At the ML-HSE06 + SOC level, the In0.25Ga0.75As/In0.125Al0.75Ga0.125As interface, (001) orientation, at the in-plane lattice constant of GaAs (remark: this method failed a lab check) shows a barrier height for electrons going from the first layer to the second layer of 0.5 eV.